ML estimates for real and hypothetical materials (not simulated directly).

- amorphous Si88La12 oxynitride with 18% N: ML-r²SCAN (remark: a learned potential made the glass) estimated band gap including tail states 3.6 eV
- CuZn2GaTe4 (I-42m): ML-r²SCAN r2SCAN-BTE orientationally averaged lattice thermal conductivity at room temperature in the isotopically pure limit 12 W/(m·K)
- NiGe/GaN(0001) Schottky contact: ML-r2SCAN with HSE06 band edges (remark: this method failed a lab check) electron injection barrier 1.2 eV
- RbKCdPb (Ama2): ML-GW (G0W0 from r2SCAN) estimated VBM–CBM gap 0.7 eV
- C8H5CrNO3 (P21/c): ML-HSE06 estimated VBM–CBM gap 3.6 eV
- 62.7SiO2-18.3Ta2O5-18.9SrO glass (mol%): ML-r2SCAN+rVV10 (remark: a learned potential made the glass) density 4.5 g/cc
- PtPS (Pbcn): ML-r2SCAN+rVV10 average electron effective mass 0.8 m₀
- CuZnAuO4(031) surface (Imma), from the bulk band edges: ML-r²SCAN ionization potential (IP) 6.1 eV
- Ba2PdPt3 (R-3m): ML-r²SCAN ωp 3.0 eV
- amorphous Hf57Ge43 oxide: ML-r2SCAN+rVV10 (remark: a learned potential made the glass) per-atom formation energy -2.8 eV atom⁻¹
- amorphous Ta81Co19 oxide: ML-r2SCAN with HSE06's shift (remark: a learned potential made the glass; this method failed a lab check) estimated optical gap E_opt from Tauc extrapolation 4.5 eV
- Al0.3125Ga0.6875N/In0.375Al0.5625Ga0.0625N on GaN(0001): ML-HSE06+SOC (remark: this method failed a lab check) CBO (In0.375Al0.5625Ga0.0625N − Al0.3125Ga0.6875N) -0.8 eV